Surrogate-model predictions

ML-predicted r2SCAN+rVV10 run on C2/c LaNbO4(010) on Fm-3m Ar(111) finished: work of separation = 0.15 J/m²
ML-predicted r2SCAN+rVV10 run on Rh(111) on Hf-ended HfB2(0001) (aluminium diboride structure) (remark: this method has passed no lab check, and failed one on pairs that react) finished: work of separation = 6.13 J/m²
ML-predicted r2SCAN+rVV10 run on Y2BiO2 (101) with a TaSb2 (20-1) overlayer finished: work of separation = 1.05 J/m²
ML-predicted r2SCAN+rVV10 run on I-42m V3S(110) on F-43m AgI(110) (remark: this method failed a lab check: work of separation) finished: work of separation = 1.1 J/m²
ML-predicted r2SCAN+rVV10 run on HfSe2 (0001) with a Bi2Te2Se (0001) overlayer finished: work of separation = 0.22 J/m²
ML-predicted r2SCAN+rVV10 run on Cu3NbS4 (100) with a LaMg3 (110) overlayer (remark: this method failed a lab check: work of separation) finished: work of separation = 1.31 J/m²
ML-predicted r2SCAN+rVV10 run on Pmmn Ag3Sn(001) on I4/mcm Mo2B(101) finished: work of separation = 2.79 J/m²
ML-predicted r2SCAN+rVV10 run on InGaO3 (11-20) with a SrHg (110) overlayer (remark: this method failed a lab check: work of separation) finished: work of separation = 2.24 J/m²
ML-predicted r2SCAN+rVV10 run on Ni3Si (100) with a ZrTe2 (0001) overlayer finished: work of separation = 1.83 J/m²
ML-predicted r2SCAN+rVV10 run on hexagonal MoS2 (0001) with an YRh2 (111) overlayer (remark: this method failed a lab check: work of separation) finished: work of separation = 1.88 J/m²
ML-predicted r2SCAN+rVV10 run on I41/a CaWO4(112) on F-43m ZnS(111)A finished: work of separation = 0.7 J/m²
ML-predicted r2SCAN+rVV10 run on I-42m Cu2CdSnS4(001) on P63/mmc CuAlO2(10-10) finished: work of separation = 0.39 J/m²
ML-predicted r2SCAN+rVV10 run on TiO2 (100) (P42/mnm) with an Ag2SeO4 (111) overlayer finished: work of separation = 0.46 J/m²
ML-predicted r2SCAN+rVV10 run on Fm-3m VN(100) on Pm-3m LaZn(110) finished: work of separation = 1.68 J/m²
ML-predicted r2SCAN+rVV10 run on P-3c1 Mg4Ta2O9(0001) on P63mc BeO(10-10) finished: work of separation = 1.49 J/m²
ML-predicted r2SCAN+rVV10 run on Pm-3m YPd3(110) on Pm-3m CuAu3(100) finished: work of separation = 3.2 J/m²
ML-predicted r2SCAN+rVV10 run on t-HfO2 (101) with a ZrS (001) overlayer (remark: this method failed a lab check: work of separation) finished: work of separation = 0.85 J/m²
ML-predicted r2SCAN+rVV10 run on AlSb (110) with an YIr2 (110) overlayer (remark: this method failed a lab check: work of separation) finished: work of separation = 2.87 J/m²
ML-predicted r2SCAN+rVV10 run on AgLaOS (001) with a ZrGe (010) overlayer (remark: this method failed a lab check: work of separation) finished: work of separation = 1.9 J/m²
ML-predicted r2SCAN+rVV10 run on LaCd (111) with a Ni2B (110) overlayer finished: work of separation = 3.27 J/m²
ML-predicted r2SCAN+rVV10 run on WP2 (010) with a CoSi (100) overlayer finished: work of separation = 2.01 J/m²
ML-predicted r2SCAN+rVV10 run on interface between Ce (001) and cubic perovskite-type KMgF3 (110) (remark: this method failed a lab check: a work of adhesion's change between two substrates) finished: work of separation = 0.94 J/m²
ML-predicted r2SCAN+rVV10 run on Li2CeP2 (0001) with a CoGa (110) overlayer (remark: this method failed a lab check: work of separation) finished: work of separation = 1.08 J/m²
ML-predicted r2SCAN+rVV10 run on P4/mbm YB4(110) on Fm-3m Pt(100) finished: work of separation = 4.76 J/m²